Learned estimates of DFT results for possibly hypothetical materials (not simulated directly):

| compound | space group | system | functional | remark | result |
|---|---|---|---|---|---|
| Ba<sub>2</sub>Na<sub>8</sub>Ca<sub>4</sub>GeP<sub>8</sub> | No. 13 | (010)-oriented surface | ML-r2SCAN+rVV10 | - | surface energy γ 0.7 J/m^2 |
| Sr<sub>2</sub>YBiSe<sub>5</sub> | No. 8 | - | ML-B3LYP | - | estimated band-gap energy 2.5 eV |
| Ba4Cr2US9 | P321, no. 150 | - | ML-r2SCAN+rVV10 | - | formation energy -2.0 eV per atom |
| amorphous Si-Sr-Nb-O-N (cation ratio Si:Sr:Nb = 68:21:11, N/(N+O) = 0.33) | - | - | ML-r2SCAN+rVV10 | a learned potential made the glass | mass density (ρ) 3.4 g/cm3 |
| amorphous Si90Y5Al5 oxynitride with 79% N | - | - | ML-r2SCAN+rVV10 | a learned potential made the glass | ΔE<sub>f</sub> -1.5 eV per atom |
| LaScO3/BiAlO3 on La0.5Bi0.5LuO3(001) | - | - | an ML model of a dielectric-dependent hybrid + spin-orbit coupling | this method failed a lab check | ΔE<sub>v</sub> (LaScO<sub>3</sub> relative to BiAlO<sub>3</sub>) -0.6 eV |
| Hf10P4Se5N6 | P63/mmc | - | ML-HSE06 with spin-orbit coupling where it matters, averaged at 300 K, over all directions | - | average hole effective mass (HSE06) 0.5 m_e |
| Sr<sub>4</sub>Bi<sub>2</sub>O | No. 139 | - | ML-r2SCAN+rVV10 | - | effective mass of a hole (m*<sub>h</sub>) 0.4 m_e |